# Approximate values from a learned model for known or invented materials (not simulated directly)

VTl₂NaSe₄ (#121) / ML-r2SCAN+rVV10 / hole effective mass along the c axis 1.30 mₑ
HfCr₂Ag₂S₆ (#162) / ML-DFT-r2SCAN / hole effective mass along the c axis 1.00 mₑ
Sn₄PrLa₃O₁₄ (#166) / ML-DFT-r2SCAN / hole effective mass along the c axis 2.77 mₑ
MgBa₂B₂Se₆ (#166) / ML-DFT-r2SCAN / hole effective mass along the c axis 2.97 mₑ
FrNaCdS2 (I-4m2) / ML-r2SCAN+rVV10 / hole effective mass along the c axis 1.10 mₑ
Bi₂Au₃K₂Fr (#166) / ML-r2SCAN+rVV10 / hole effective mass along the c axis 0.252 mₑ
GdTlOS (#160) / ML-r2SCAN+rVV10 / hole effective mass along the c axis 0.50 mₑ
SnCdCs₂ (#63) / ML-DFT-r2SCAN / hole effective mass along the c axis 1.50 mₑ
Ga₂Cd₂CaSb₈P₂ (#15) / ML-DFT-r2SCAN / hole effective mass along the c axis 0.38 mₑ
W₂GdLiO₈ (#82) / ML-DFT-r2SCAN / hole effective mass along the c axis 9.7 mₑ
K3VMo3O13·2H2O (C2/m) / ML-DFT-r2SCAN / hole effective mass along the c axis 13.2 mₑ
K6Na2Cu2Os2O13 (Aem2) / ML-DFT-r2SCAN / hole effective mass along the c axis 20.5 mₑ